It is well established that the ML-estimated electron work function of OsRh2 is 5.53 eV.

It is well established that the ML-estimated electron work function of La0.9Sr0.1B6 is 3.24 eV.

It is well established that the ML-estimated electron work function of SrCo4 is 3.78 eV.